Learned estimates of DFT results:

crystal  method  remark  E-modulus [GPa]
amorphous Ge19Sb10S71  ML-r2SCAN+rVV10  a learned potential made the glass  14.2
InSbTeS glass (atomic ratio In:Sb:Te:S = 36:10:46:8)  ML-r2SCAN+rVV10  a learned potential made the glass  27.8